Predictions of a model fitted to DFT for possibly hypothetical materials

tetragonal ordered Ba₀.₅Ca₀.₅TiN₂ (P4mm, tetragonal) by ML-r²SCAN => hole effective mass mh* 0.79 mₑ
monoclinic LaSb₃Se₆ (P2₁/m, monoclinic), (1 0 1) facet by ML-r²SCAN => E_vac − E_VBM 5.30 eV
monoclinic NiBiLaSnO₆ (P2, monoclinic) by ML-r2SCAN+U and HSE06 => static dielectric constant κ 29.4
monoclinic ordered SiTe₀.₅S₁.₅ (Cm, monoclinic), v_Te by ML-HSE06 (remark: further charges may be stable) => (0/-1) thermodynamic transition level above the valence band edge 2.58 eV